Approximate values from a learned model (not calculations).

Q: What does ML-r2SCAN give for Ir$_6$Mo$_5$Al (Immm, #71) (remark: probably metallic, and in good metals electrons carry most of the heat)?
A: The minimum lattice thermal conductivity κ$_{min}$ is 1.16 W m⁻¹ K⁻¹.

Q: What does ML-r2SCAN give for Ba$_3$AcTi$_2$O$_9$ (P-3m1, #164)?
A: The N(E$_F$) is 0.379 per eV per atom.

Q: What does ML-r2SCAN+rVV10 give for a-Ti$_{0.3}$Sr$_{0.27}$Hf$_{0.23}$Li$_{0.2}$O$_{1.43}$ (remark: a learned potential made the glass)?
A: The mean bond length ⟨d⟩ is 2.205 Å.

Task: estimate the ML-r2SCAN+rVV10 shifted to the HSE06 gap result for Rb$_2$NaTaSe$_4$ (Fddd, #70).
Answer: Δn (long-wavelength limit) 0.043

Task: estimate the ML-r2SCAN result for Y$_2$W$_3$Si$_5$ (Ibam, #72).
Answer: interband part of Im ε(ω) at a photon energy of 3 eV 15.6

Q: What does ML-r2SCAN+rVV10 give for Er$_2$Sc$_3$AlN$_6$ (R32, #155)?
A: The D$_{calc}$ is 6.87 g cm⁻³.

Q: What does ML-r2SCAN+rVV10 give for Sr2In2O2Se3 (C2/m) (at 300 K)?
A: The volumetric specific heat at constant volume is 1.62 MJ/(m³ K).

Task: estimate the ML-r2SCAN result for Y4Cu5Si4Rh2Au2 (Pmm2).
Answer: Debye temperature (Θ$_D$) 345 K